Estimates for ideal, clean interfaces

According to ML-r2SCAN+rVV10, a film of Cmcm NbB(111) on P63/mmc Mg(10-11) has an ideal work of separation of 2.52 J/m2.
At the ML-r2SCAN+rVV10 level, P213 RhSi(100) on P63/mmc MoSe2(0001) (remark: this method failed a lab check: work of separation) shows an ideal work of separation of 0.61 J/m2.
According to ML-r2SCAN+rVV10, a film of Cmc21 K2S3(110) on P63mc ZnS(10-10) [4H polytype] has an ideal work of separation of 0.41 J/m2.
At the ML-r2SCAN+rVV10 level, a film of P4/nmm BaHfN2(001) on Fm-3m RbF(100) shows an ideal work of separation of 0.83 J/m2.
According to ML-r2SCAN+rVV10, a film of P63/mmc V2GaC(0001) on Cmcm La3TaO7(100) (remark: this method failed a lab check: work of separation) has an ideal work of separation of 0.73 J/m2.
According to ML-r2SCAN+rVV10, a film of P6/mmm BaAg5(10-10) on P-62m NaO(10-10) (remark: this method failed a lab check: work of separation) has an ideal work of separation of 1.57 J/m2.
According to ML-r2SCAN+rVV10, a film of Cmce Ga(100) on P63/mmc BN(0001) (remark: this method failed a lab check: work of separation) has an ideal work of separation of 0.34 J/m2.
At the ML-r2SCAN+rVV10 level, a film of C2/c Nb2O5(100) on P-3m1 SrMg2Bi2(0001) shows an ideal work of separation of 0.86 J/m2.